ML estimates (not simulated directly).

crystal; symmetry; case; functional; remark; result
Zn2IrSb; P21/c, No. 14; (Sb_Ir + Ir_Sb) defect complex, charge: 0; ML-r²SCAN; -; swap energy ΔE_swap for two nearby atoms 2.48 eV
RhSm2Ca5; P21/m, No. 11; (100) facet; ML-GGA-PBEsol; -; surface formation energy 0.51 J/m²
crystalline Ni3Ti on amorphous ZrO2; -; -; ML-r²SCAN; a learned potential made the glass; unrelaxed work of separation 3.54 J/m²
Ag9Al4Y7; Fmm2, No. 42; -; ML-r²SCAN; -; bulk elastic modulus 77 GPa